Estimated by a model fitted to DFT

According to estimated r2SCAN+rVV10, orthorhombic Cr3C2 (001) on top of tetragonal LaSF (101) (remark: this method failed a lab check: work of separation) has an ideal work of separation (W_sep) of 1.7 J/m2.
According to estimated r2SCAN+rVV10, tetragonal Sr3Ti2O7 (001) on top of cubic LiI (100) has an ideal work of separation (W_sep) of 0.4 J/m2.
At the estimated r2SCAN+rVV10 level, cubic LuPd (110) on top of trigonal SrMg2Bi2 (0001) (remark: this method failed a lab check: work of separation) shows an ideal work of separation (W_sep) of 1.4 J/m2.
According to estimated r2SCAN+rVV10, Pnma NiGe(101) on P21/c La2SiO5(100) (remark: this method failed a lab check: work of separation) has an ideal work of separation (W_sep) of 1 J/m2.